Surrogate-model predictions

Compound; Space group; Case; Method; Remark; Result
baddeleyite-type HfO2; -; N interstitial directly beside N occupying one O site; estimated HSE06; shallow levels aren't counted; +2/+1 thermodynamic level (from VBM) 2.11 eV
wurtzite ZnO; -; iodine on the oxygen site paired with substitutional tellurium on the oxygen sublattice; estimated HSE06; shallow levels aren't counted; transition level for +2/+1 relative to the VBM 0.37 eV
4H-SiC; -; complex of substitutional O on the C sublattice and a Ni interstitial; surrogate HSE06; shallow levels aren't counted; transition level above valence band (+1/0) 2.23 eV
β-Ga2O3; -; Cd_Ga-F_i pair; surrogate HSE06; shallow levels aren't counted; transition level above valence band (+1/0) 0.41 eV
zinc-blende GaSb; -; V_Ga defect and C substituting for Sb on neighbouring sites; ML-estimated HSE06; shallow levels aren't counted; -2/-3 charge-state transition energy above the VBM 0.4 eV
rutile SnO2; P42/mnm; nearest-neighbor pair of a hydrogen interstitial and titanium replacing a tin atom; ML-HSE06; shallow levels aren't counted; ε(+2/+1) referenced to the valence band edge 0.04 eV
Si2N2O; Cmc21; Fe on Si's site next to a vacancy of O; ML-estimated HSE06; shallow levels aren't counted; +1/0 level, VBM-referenced 1.83 eV
HfSiO4; I41/amd; one La atom in place of a host Hf atom adjacent to one Nb atom in place of a host Si atom; surrogate HSE06; shallow levels aren't counted; (+2/+1) level measured from the valence band maximum 0 eV